Estimates for ideal, clean interfaces

{"formula": "RbTbS2(10-11)/AlGaN2(010) [wurtzite (10-10)] stack", "xc": "ML-estimated r2SCAN+rVV10", "work of interfacial separation [J/m2]": 0.64}
{"formula": "HfSi(110)/NbP(103) stack", "xc": "ML-estimated r2SCAN+rVV10", "work of interfacial separation [J/m2]": 2.68}
{"formula": "graphite-type C(0001)–Zr(0001) interface", "xc": "ML-estimated r2SCAN+rVV10", "remark": "this method failed its lab check", "work of separation (WoS) [J/m2]": 1.19}
{"formula": "Ti(0001)/Ca2V2O7(001) stack", "xc": "ML-estimated r2SCAN+rVV10", "remark": "this method failed a lab check: work of separation", "work of interfacial separation [J/m2]": 3.2}
{"formula": "P63/mmc PdTe(10-10) on P42/mnm ZnSb2O6(101)", "xc": "ML-estimated r2SCAN+rVV10", "remark": "this method failed a lab check: work of separation", "work of interfacial separation [J/m2]": 0.55}
{"formula": "Nb3B2(110)/YZn(111) stack", "xc": "ML-estimated r2SCAN+rVV10", "work of interfacial separation [J/m2]": 3.62}
{"formula": "ScB2(11-20)/LaOF(101) stack", "xc": "ML-estimated r2SCAN+rVV10", "remark": "this method failed a lab check: work of separation", "work of interfacial separation [J/m2]": 1.37}
{"formula": "Ti8C5(01-12)/CoGa3(001) stack", "xc": "ML-estimated r2SCAN+rVV10", "work of interfacial separation [J/m2]": 3.09}
{"formula": "PrMg(110)/ThNiSn(100) stack", "xc": "ML-estimated r2SCAN+rVV10", "remark": "this method failed a lab check: work of separation", "work of interfacial separation [J/m2]": 1.9}
{"formula": "I4/mmm HfH2(101) on Pm-3m YAg(110)", "xc": "ML-estimated r2SCAN+rVV10", "work of interfacial separation [J/m2]": 1.94}
{"formula": "NbGa3(001)/NiSb2(010) stack", "xc": "ML-estimated r2SCAN+rVV10", "work of interfacial separation [J/m2]": 1.83}
{"formula": "Ti2AlN(0001)/MgB4(100) stack", "xc": "ML-estimated r2SCAN+rVV10", "remark": "this method failed a lab check: work of separation", "work of interfacial separation [J/m2]": 3.62}